These calculated values have been blurred a little, so none is exact.

At the approximate DFT (r2SCAN) level, the (-1/-3) thermodynamic transition level above the valence band edge for a defect pair of an interstitial copper atom and magnesium replacing silicon in low quartz (O2Si) (remark: the host may rearrange around Mg_Si–Cu_i(-3); Mg_Si–Cu_i(-3) may not be converged; Mg_Si–Cu_i can rearrange into a lower defect) is about 6.61 eV.
Density functional theory with approximate DFT (r2SCAN) puts the rigid work of separation for Re3Fe/a-SiO2 (remark: a learned potential made the glass) at 1.7 J/m^2.
If approximate DFT (r2SCAN) is used for Cl migration by the vacancy mechanism in GeO2 (P42/mnm, rutile, on O's site, paired with a vacancy of O, charge +3) (remark: The guest and the vacancy have formal charges of one sign, so they may repel, and be kept together only by the definition), the resulting 3D migration barrier is about 1.7 eV.
[approximate HSE06+SOC] The change in electron barrier height (ΔΦB,n) for substitutional Se on Si site 1 (3 Ge and 1 Si neighbors) in layer 3 of the a-Ti0.33(Si,Ge)0.67/Si0.5Ge0.5 interface (sample 4) is -0.73 eV.
If approximate DFT (r2SCAN) is used for interfacial Cu_i in Si0.5Ge0.5/Si(111) (1.95×10¹⁴ atoms/cm²) (remark: another sort of site lies lower; the alloy is an ordered stand-in), the resulting dopant energy at the interface relative to that in bulk Si0.5Ge0.5 is about -0.16 eV.
We report the approximate DFT (r2SCAN) migration energy barrier along the [0 0 1] direction for P_i diffusion in zircon-type O4SiZr (q=+5) (remark: r2SCAN's barrier changed by -0.30 eV from the smaller supercell to the larger, so it may not be converged in the cell's size; In r2SCAN a form with the displaced host atom further from the guest, or the host further rearranged, lies up to 0.6 eV below the lowest compact form) as about 1.61 eV.
Next is Ru migration by the vacancy mechanism in Rh (Fm-3m, fcc, on Rh's site, paired with a vacancy of Rh), where approximate DFT (r2SCAN) puts the 3D migration barrier at 2.05 eV.
Method: approximate PBE0; property: (-2/-3) thermodynamic transition level above the valence band edge; structure: a defect pair of zinc replacing aluminum and lithium replacing aluminum in wurtzite AlN; value: about 3.23 eV.
As for Bi in place of Ge or Si at the interface of Ge on Si(110) (1.59×10¹⁴ per cm²), the energy change on moving the impurity from the main interface site to a substitutional site in the first germanium atomic layer with approximate DFT (r2SCAN) comes out at about 0.04 eV.
We consider Sb in place of As at the interface of In0.5Al0.5As on In0.5Ga0.5As(001) (1.44×10¹⁴ per cm²), for which the approximate DFT (r2SCAN) shift in band alignment of In0.5Al0.5As with respect to In0.5Ga0.5As is about -0.02 eV.
The 3D migration barrier for vacancy-mediated selenium diffusion on the silicon sublattice in diamond-cubic Si (q=+1, unpaired electrons: 1) (remark: The lowest form's or the saddle's largest moves, in the smaller cell and then in HSE06, add up to over 0.8 Å, so HSE06's value is less sure), according to approximate hybrid DFT (HSE06), is about 1.91 eV.
